Machine-learning estimates, not calculations

| Crystal | Functional | Remark | Ideal work of separation (W<sub>sep</sub>) [J/m^2] |
|---|---|---|---|
| trigonal Te(10-10)/trigonal Hf<sub>2</sub>N<sub>2</sub>S(01-11) interface | surrogate r2SCAN+rVV10 | - | 0.43 |
| monoclinic Ta<sub>6</sub>S(001)/orthorhombic Nb<sub>2</sub>C(100) interface | surrogate r2SCAN+rVV10 | - | 5.1 |
| monoclinic Co<sub>2</sub>Al<sub>9</sub>(101)/rhombohedral CrBr<sub>3</sub>(0001) interface | surrogate r2SCAN+rVV10 | this method failed a lab check: work of separation | 0.44 |
| Im-3m Cr(100) on Pbam PbZrO3(001) | surrogate r2SCAN+rVV10 | this method failed a lab check: work of separation | 2.03 |
| orthorhombic GeS(100)/trigonal SnS<sub>2</sub>(0001) interface | surrogate r2SCAN+rVV10 | - | 0.35 |
| tetragonal MnPt(001)/cubic GaAs(100) interface | surrogate r2SCAN+rVV10 | this method failed a lab check: work of separation | 2.55 |
| Pm-3m YZn(100) on Cmcm CaTi2O4(001) | surrogate r2SCAN+rVV10 | - | 2 |
| cubic HoTe(100)/cubic YSe(100) interface | surrogate r2SCAN+rVV10 | - | 0.63 |
| rhombohedral NaN<sub>3</sub>(01-12)/tetragonal Cu<sub>2</sub>ZnSnS<sub>4</sub>(100) interface | surrogate r2SCAN+rVV10 | - | 0.21 |
| cubic Ag(111)/cubic Ti<sub>3</sub>AlN(100) interface | surrogate r2SCAN+rVV10 | - | 2.37 |
| cubic LaRu<sub>2</sub>(110)/triclinic HfZrO<sub>4</sub>(001) [baddeleyite (001)] interface | surrogate r2SCAN+rVV10 | this method failed a lab check: work of separation | 2.06 |
| hexagonal Be(10-11)/hexagonal Ti(0001) interface | surrogate r2SCAN+rVV10 | - | 4.06 |
| tetragonal TaAs(101)/GaSe(0001) [P-6m2] interface | surrogate r2SCAN+rVV10 | this method failed a lab check: work of separation | 0.25 |
| Pm-3m SrMg(111) on Pm-3m ZrRu(100) | surrogate r2SCAN+rVV10 | - | 3.27 |
| hexagonal Mg(10-11)/hexagonal CuAlO<sub>2</sub>(11-20) interface | surrogate r2SCAN+rVV10 | this method failed a lab check: work of separation | 1.2 |
| Cmcm CaTi2O4(001) on R-3m B(01-12) | surrogate r2SCAN+rVV10 | this method failed a lab check: work of separation | 2.23 |